Surrogate-model predictions

According to estimated r2SCAN+rVV10, I4/mcm Ni2B(110) on P-3m1 TiSe2(0001) has an interface separation energy of 1.72 J m⁻². At the estimated r2SCAN+rVV10 level, HfN(100) on TlBiTe₂(0001) (remark: this method failed a lab check: work of separation) shows an interface separation energy of 0.6 J m⁻². At the estimated r2SCAN+rVV10 level, Im-3m W(110) on P42/mnm ZnF2(100) (remark: this method failed a lab check: work of separation) shows an interface separation energy of 2 J m⁻². At the estimated r2SCAN+rVV10 level, Ni₃P(110) on Mo₃Ga(110) shows an interface separation energy of 4.37 J m⁻². According to estimated r2SCAN+rVV10, Hf(0001) on top of C49-structured HfSi₂(101) (remark: this method has passed no lab check, and failed one on pairs that react) has a work of interfacial separation per unit area of 3.84 J m⁻². At the estimated r2SCAN+rVV10 level, Co(0001) on top of Mn5Si3-structured Ti₅Si₃(101̄0) (remark: this method has passed no lab check, and failed one on pairs that react) shows a work of interfacial separation per unit area of 4.4 J m⁻². According to estimated r2SCAN+rVV10, Ir(111) on Fe₄N(111) has an interface separation energy of 6.39 J m⁻². At the estimated r2SCAN+rVV10 level, NiTe₂(0001) on InGaO₃(0001) (remark: this method failed a lab check: work of separation) shows an interface separation energy of 0.33 J m⁻².